Estimated by a model fitted to DFT

crystal, method, remark, work of separation [J m⁻²]
film of Fd-3m TiW (110) [bcc (110)] on P2_13 RhSi (110), surrogate r2SCAN+rVV10, -, 4.47
film of Pm-3n Nb3Sn (110) on R-3m RbHoSe2 (10-14), surrogate r2SCAN+rVV10, this method failed a lab check: work of separation, 1.4
I4/mcm Hf2Ge(101) on Fm-3m Cu(111), surrogate r2SCAN+rVV10, -, 3.18
film of Fm-3m Co (111) on R3m KBrO3 (11-20), surrogate r2SCAN+rVV10, this method failed a lab check: work of separation, 3.52
film of R32 Ni3S2 (01-12) on P4_2/mnm Bi2MgO6 (110), surrogate r2SCAN+rVV10, this method failed a lab check: work of separation, 3.05
film of 4H SiC (10-10) on C222_1 Y3TaO7 (100), surrogate r2SCAN+rVV10, -, 2.47
film of Fm-3m TbTe (100) on Fm-3m ThP (100), surrogate r2SCAN+rVV10, -, 1.4
film of Pm-3m HoRh (110) on Pm-3m ScRh3 (111), surrogate r2SCAN+rVV10, -, 3.47
film of R-3m PtCoO2 (0001) on R-3 MgTiO3 (0001), surrogate r2SCAN+rVV10, this method failed a lab check: work of separation, 2.57
Ce(111) on N-ended TaN(0001) (tungsten carbide structure), surrogate r2SCAN+rVV10, "this method has passed no lab check, and failed one on pairs that react", 5.56
film of Pm-3m ErMg (100) on Pbca HfO2 (010), surrogate r2SCAN+rVV10, this method failed a lab check: work of separation, 3.03
film of Pnma ZrPtGe (001) on Fd-3m Ge (100), surrogate r2SCAN+rVV10, this method failed a lab check: work of separation, 2.73